Estimated by a model fitted to DFT

Compound, Symmetry, System, Method, Result
zinc-blende InP, F-43m, Li on the In site next to a Cu_i interstitial, ML-estimated HSE06, reaction energy gain for Li_In(-1) + Cu_i(+1) → Li_In–Cu_i(0) 0.79 eV
rutile GeO2, -, iron atom at an interstitial site next to a hydrogen atom at an interstitial site, ML-estimated HSE06, binding energy at E_F = mid-gap -0.25 eV
2H-WS2, -, nearest-neighbor pair of interstitial potassium and substitutional phosphorus on the sulfur sublattice, ML-estimated HSE06, binding energy (positive if they attract) (P_S(-1) + K_i(+1) → P_S–K_i(0)) 0.6 eV
monoclinic HfO2, -, Lu_Hf-Na_Hf pair, estimated HSE06, binding energy (Fermi level at the conduction band's bottom) -0.57 eV
bixbyite In2O3, -, Ca_In-Ti_In pair, ML-HSE06, binding energy (positive if they attract) (Fermi level at the host's own trapped hole's level) 0.09 eV
ZrSiO4, I41/amd, Mg replacing a Zr atom next to an Y atom occupying a Zr site, ML-HSE06, binding energy of the +1 complex 0.63 eV
wurtzite GaN, -, nearest-neighbour configuration of substitutional Si on the Ga site and Cl at a site normally held by N, ML-HSE06, binding energy of the neutral pair 0.13 eV
α-quartz SiO2, -, arsenic replacing a silicon atom next to a potassium interstitial, ML-HSE06, complex binding energy with E_F at the conduction band's bottom 0.68 eV